Estimated by a model fitted to DFT

| Formula | Symmetry | Case | Method | Migration barrier [eV] |
|---|---|---|---|---|
| hcp Ru | P63/mmc | migration of the B_Ru–V_Ru pair | ML-predicted r²SCAN | 1.6 |
| orthorhombic NiSi | Pnma | migration of the Zn_Si–V_Si pair | surrogate r²SCAN | 1.75 |